SrGeO3/K0.5Ag0.5Ta0.5Nb0.5O3 on CaTiO3(001) by an ML model of a dielectric-dependent hybrid + spin-orbit coupling (remark: this method failed a lab check) -> band offset VBM(SrGeO3) − VBM(K0.5Ag0.5Ta0.5Nb0.5O3) -0.53 eV
NaTa0.25Sb0.75O3/Ba0.5Sr0.5Zr0.25Ti0.75O3 interface (substrate: AgNbO3(001)) by an ML model of a dielectric-dependent hybrid + spin-orbit coupling (remark: this method failed a lab check) -> band offset VBM(NaTa0.25Sb0.75O3) − VBM(Ba0.5Sr0.5Zr0.25Ti0.75O3) -0.76 eV
β-Al0.75In0.5Ga0.75O3/β-Al0.5Ga1.5O3 interface (substrate: β-Al0.75Ga1.25O3(−201)) by an ML model of a dielectric-dependent hybrid + spin-orbit coupling (remark: this method failed a lab check) -> band offset VBM(β-Al0.75In0.5Ga0.75O3) − VBM(β-Al0.5Ga1.5O3) 0.40 eV
KTa0.5Sb0.5O3/KTaO3 interface (substrate: Sr0.5Pb0.5TiO3(001)) by an ML model of a dielectric-dependent hybrid + spin-orbit coupling (remark: this method failed a lab check) -> band offset VBM(KTa0.5Sb0.5O3) − VBM(KTaO3) -0.37 eV
β-Ga2O3/β-AlIn0.25Ga0.75O3 interface (substrate: β-Al0.75Ga1.25O3(001)) by an ML model of a dielectric-dependent hybrid + spin-orbit coupling (remark: this method failed a lab check) -> band offset VBM(β-Ga2O3) − VBM(β-AlIn0.25Ga0.75O3) 0.10 eV
KNbO3/BaSn0.25Ti0.75O3 interface (substrate: Sr0.5Pb0.5Zr0.75Ti0.25O3(001)) by an ML model of a dielectric-dependent hybrid + spin-orbit coupling (remark: this method failed a lab check) -> band offset VBM(KNbO3) − VBM(BaSn0.25Ti0.75O3) 0.22 eV
β-Al0.75Ga1.25O3/β-AlGaO3 interface (substrate: β-Al0.5In0.5GaO3(−201)) by an ML model of a dielectric-dependent hybrid + spin-orbit coupling (remark: this method failed a lab check) -> band offset VBM(β-Al0.75Ga1.25O3) − VBM(β-AlGaO3) 0.08 eV
Ca0.5Pb0.5Zr0.5Hf0.5O3/Sr0.5Ca0.5HfO3 interface (substrate: KTaO3(001)) by an ML model of a dielectric-dependent hybrid + spin-orbit coupling (remark: this method failed a lab check) -> band offset VBM(Ca0.5Pb0.5Zr0.5Hf0.5O3) − VBM(Sr0.5Ca0.5HfO3) 1.52 eV
β-In0.25Ga1.75O3/β-Al1.5Ga0.5O3 interface (substrate: β-Al0.25In0.5Ga1.25O3(001)) by an ML model of a dielectric-dependent hybrid + spin-orbit coupling (remark: this method failed a lab check) -> band offset VBM(β-In0.25Ga1.75O3) − VBM(β-Al1.5Ga0.5O3) 0.25 eV
Sr0.5Pb0.5HfO3/KTaO3 interface (substrate: NdGaO3(001)) by an ML model of a dielectric-dependent hybrid + spin-orbit coupling (remark: this method failed a lab check) -> band offset VBM(Sr0.5Pb0.5HfO3) − VBM(KTaO3) 1.27 eV
K0.5Na0.5TaO3/SrTiO3 on K0.5Na0.5TaO3(001) by an ML model of a dielectric-dependent hybrid + spin-orbit coupling (remark: this method failed a lab check) -> band offset VBM(K0.5Na0.5TaO3) − VBM(SrTiO3) -0.45 eV
β-Al0.5In0.25Ga1.25O3/β-AlIn0.25Ga0.75O3 interface (substrate: β-Al0.5Ga1.5O3(−201)) by an ML model of a dielectric-dependent hybrid + spin-orbit coupling (remark: this method failed a lab check) -> band offset VBM(β-Al0.5In0.25Ga1.25O3) − VBM(β-AlIn0.25Ga0.75O3) 0.21 eV
Ba0.5Pb0.5ZrO3/Ba0.5Sr0.5ZrO3 interface (substrate: PbHfO3(001)) by an ML model of a dielectric-dependent hybrid + spin-orbit coupling (remark: this method failed a lab check) -> band offset VBM(Ba0.5Pb0.5ZrO3) − VBM(Ba0.5Sr0.5ZrO3) 0.96 eV
β-Al1.25Ga0.75O3/β-Al1.5In0.25Ga0.25O3 interface (substrate: β-Al0.25In0.5Ga1.25O3(001)) by an ML model of a dielectric-dependent hybrid + spin-orbit coupling (remark: this method failed a lab check) -> band offset VBM(β-Al1.25Ga0.75O3) − VBM(β-Al1.5In0.25Ga0.25O3) 0.13 eV
CaZr0.5Hf0.5O3/KTa0.75Nb0.25O3 on NaNbO3(001) by an ML model of a dielectric-dependent hybrid + spin-orbit coupling (remark: this method failed a lab check) -> band offset VBM(CaZr0.5Hf0.5O3) − VBM(KTa0.75Nb0.25O3) -0.07 eV
Sr0.5Ca0.5Zr0.75Hf0.25O3/NaNbO3 interface (substrate: KTa0.25Nb0.75O3(001)) by an ML model of a dielectric-dependent hybrid + spin-orbit coupling (remark: this method failed a lab check) -> band offset VBM(Sr0.5Ca0.5Zr0.75Hf0.25O3) − VBM(NaNbO3) -0.54 eV
LaAl0.5In0.5O3/BiSc0.75In0.25O3 interface (substrate: CaZrO3(001)) by an ML model of a dielectric-dependent hybrid + spin-orbit coupling (remark: this method failed a lab check) -> band offset VBM(LaAl0.5In0.5O3) − VBM(BiSc0.75In0.25O3) -1.00 eV
Sr0.5Pb0.5Zr0.25Ti0.75O3/LaIn0.5Lu0.5O3 interface (substrate: LaIn0.5Lu0.5O3(001)) by an ML model of a dielectric-dependent hybrid + spin-orbit coupling (remark: this method failed a lab check) -> band offset VBM(Sr0.5Pb0.5Zr0.25Ti0.75O3) − VBM(LaIn0.5Lu0.5O3) 0.54 eV
Ca0.5Pb0.5HfO3/Sr0.5Pb0.5HfO3 interface (substrate: Ba0.5Sr0.5HfO3(001)) by an ML model of a dielectric-dependent hybrid + spin-orbit coupling (remark: this method failed a lab check) -> band offset VBM(Ca0.5Pb0.5HfO3) − VBM(Sr0.5Pb0.5HfO3) 0.17 eV
PbHf0.75Ti0.25O3/BaSnO3 interface (substrate: SrSnO3(001)) by an ML model of a dielectric-dependent hybrid + spin-orbit coupling (remark: this method failed a lab check) -> band offset VBM(PbHf0.75Ti0.25O3) − VBM(BaSnO3) 1.47 eV
AgSbO3/PbZr0.25Ge0.75O3 on La0.5Bi0.5ScO3(001) by an ML model of a dielectric-dependent hybrid + spin-orbit coupling (remark: this method failed a lab check) -> band offset VBM(AgSbO3) − VBM(PbZr0.25Ge0.75O3) -0.14 eV
SrSn0.75Ti0.25O3/Ba0.5Sr0.5TiO3 on SrSn0.5Ti0.5O3(001) by an ML model of a dielectric-dependent hybrid + spin-orbit coupling (remark: this method failed a lab check) -> band offset VBM(SrSn0.75Ti0.25O3) − VBM(Ba0.5Sr0.5TiO3) -0.79 eV
Ba0.5Sr0.5TiO3/Sr0.5Pb0.5ZrO3 interface (substrate: NaTa0.75Nb0.25O3(001)) by an ML model of a dielectric-dependent hybrid + spin-orbit coupling (remark: this method failed a lab check) -> band offset VBM(Ba0.5Sr0.5TiO3) − VBM(Sr0.5Pb0.5ZrO3) -0.76 eV
Ba0.5Sr0.5TiO3/LaScO3 interface (substrate: AgNb0.75Sb0.25O3(001)) by an ML model of a dielectric-dependent hybrid + spin-orbit coupling (remark: this method failed a lab check) -> band offset VBM(Ba0.5Sr0.5TiO3) − VBM(LaScO3) 0.25 eV